Estimated by a model fitted to DFT

Calculations on Au on Si's site next to Sn on Si's site in diamond cubic Si with ML-estimated HSE06 yield a binding energy (positive if they attract) (Au_Si(+1) + Sn_Si(0) → Au_Si–Sn_Si(+1)) of 0.29 eV.